Within ML-DFT-r2SCAN, CaUAl2Ga4 [P4/mmm] is found to have a modulus of rigidity (G) of 47.0 GPa.
Within ML-DFT-r2SCAN, Ca3Mg2CdZn3Sb6 [P-1] is found to have a modulus of rigidity (G) of 23.1 GPa.